* NHoO₃ gate dielectric on GaN: ML-r2SCAN with hybrid band edges (remark: a learned potential made the glass; this method failed a lab check; 4f levels left out) conduction band offset (CBO, NHoO₃ relative to GaN) 1.50 eV
* LaMg3CoGeH7 (P4/nmm): ML-DFT-r2SCAN enthalpy of formation -0.35 eV atom⁻¹